A fitted model's guesses for materials that may not exist

When orthorhombic RbS2(010) (space group Pnnm, No. 58) is calculated with ML-r²SCAN+rVV10, the surface energy is 0.25 J/m².